A fitted model's guesses for real and hypothetical materials (not calculations):

ML-r²SCAN run on ReV deposited on a-ZrO2 (remark: a learned potential made the glass; this method failed a lab check) finished: effective work function = 4.1 eV
ML-r²SCAN run on largely disordered Nb3Si deposited on a-HfO2, with 7 O/nm² at the interface (remark: a learned potential made the glass; this method failed a lab check) finished: effective work function = 4.1 eV
ML-r²SCAN run on Mg3Fe deposited on a-ZrO2, with 7 O/nm² at the interface (remark: a learned potential made the glass; this method failed a lab check) finished: effective work function = 3.5 eV
ML-r²SCAN run on largely disordered BiTa deposited on a-ZrO2 (remark: a learned potential made the glass; this method failed a lab check) finished: effective work function = 4.0 eV
ML-r²SCAN run on crystalline Ti3W on amorphous ZrO2 with 7 O/nm² between them (remark: a learned potential made the glass; this method failed a lab check) finished: effective work function = 3.7 eV
ML-r²SCAN run on CuTi on amorphous HfSiO4 (remark: a learned potential made the glass; this method failed a lab check) finished: effective work function = 4.0 eV
ML-r²SCAN run on Ti3Si deposited on a-Al2O3 (remark: a learned potential made the glass; this method failed a lab check) finished: effective work function = 3.7 eV
ML-r²SCAN run on crystalline PtW on amorphous ZrO2 (remark: a learned potential made the glass; this method failed a lab check) finished: effective work function = 4.4 eV
ML-r²SCAN run on MgZn deposited on a-Al2O3 (remark: a learned potential made the glass; this method failed a lab check) finished: effective work function = 3.4 eV
ML-r²SCAN run on Ti3Al deposited on a-Al2O3, with 7 O/nm² at the interface (remark: a learned potential made the glass; this method failed a lab check) finished: effective work function = 3.8 eV
ML-r²SCAN run on Ta3Ni deposited on a-Al2O3, with 4.5 O/nm² at the interface (remark: a learned potential made the glass; this method failed a lab check) finished: effective work function = 4.1 eV
ML-r²SCAN run on crystalline NiC on amorphous Al2O3 with 2 O/nm² between them (remark: a learned potential made the glass; this method failed a lab check) finished: effective work function = 4.5 eV
ML-r²SCAN run on Ti3Pt deposited on a-HfO2, with 7 O/nm² at the interface (remark: a learned potential made the glass; this method failed a lab check) finished: effective work function = 3.7 eV
ML-r²SCAN run on Ru3Hf deposited on a-ZrO2 (remark: a learned potential made the glass; this method failed a lab check) finished: effective work function = 4.2 eV
ML-r²SCAN run on CoPt on amorphous HfO2 (remark: a learned potential made the glass; this method failed a lab check) finished: effective work function = 4.8 eV
ML-r²SCAN run on AuGa deposited on a-Al2O3 (remark: a learned potential made the glass; this method failed a lab check) finished: effective work function = 4.2 eV